Approximate values: calculated results with some random noise added.

The approximate r²SCAN+rVV10 with HSE06 band edges number for the VBO (CaMg2N2 − ZnCN2) of the trigonal CaMg2N2(10-11)/tetragonal ZnCN2(110) interface is 1.52 eV.
The approximate DFT-HSE06 data give the trap depth Ec − Et (1+/0) for the As–Ga complex (As_Si–Ga_Si) in α-quartz silicon(IV) oxide as 7.16 eV.
The upper bound on the 3D migration barrier for K diffusing interstitially in corundum aluminum(III) oxide (R-3c, q=+1), according to approximate DFT-r2SCAN, is about 2.46 eV.
Result for Pnnm InS(010) on F-43m AlAs(110), approximate r²SCAN+rVV10 with HSE06 band edges level, CBO (InS − AlAs): about -0.41 eV.
According to approximate DFT-HSE06, the segregation energy relative to bulk silicon for N incorporated on Ge or Si sites at the boundary between the Ge layer and the underlying Si(110) (1.59×10¹⁴/cm²) (remark: another sort of site lies lower) equals about -0.20 eV.
Property: CBO (KNbO3 − MgSiAs2); system: the orthorhombic perovskite KNbO3(010)/tetragonal MgSiAs2(101) interface; approximate r²SCAN+rVV10 with HSE06 band edges value: -2.1 eV.
For the E_seg relative to the bulk for the As_Si defect with 3 Ti and 3 Si in its coordination shell at site 4 in plane 1 of the Si/a-Ti0.50Si0.50 junction (wide sample 1), the approximate r²SCAN (VASP, relaxed, force limit: 0.01) value is about -0.5 eV.
For reference, the approximate dielectric-dependent hybrid + spin-orbit coupling VBO (BaZr0.75Sn0.25O3 − BaSn0.5Ti0.5O3) for a BaZr0.75Sn0.25O3/BaSn0.5Ti0.5O3 heterostructure, coherently strained to (001)-oriented BaSn0.5Ti0.5O3 is -0.27 eV.
